Formula & Space group & Theory & Result \\
\hline
Pt8Zn2Si & C2/m & ML-r²SCAN & formation energy from the elements -0.41 eV/atom \\
BaBr$_{2}$(001) on Cu$_{2}$CdGeSe$_{4}$(001), lattice match 2 & - & ML-r2SCAN+rVV10 with HSE06 band edges & valence-band edge of BaBr$_{2}$ above that of Cu$_{2}$CdGeSe$_{4}$ -1.80 eV \\